Mg₂N₁₂OP₆Zn₂(010) (C222), from the bulk band edges
functional: ML-HSE06
ionization energy: 7.27 eV

F₉Mn₂SnTl₃ (P3̄m1)
functional: ML-r²SCAN+U
remark: without LO-TO splitting
top optical phonon: 433 cm-1

AlCr2Te4 (P-3m1)
functional: ML-r²SCAN
energy of formation: -0.43 eV/atom

BSi₅W₃ (Cmcm)
functional: ML-r²SCAN
energy of formation: -0.23 eV/atom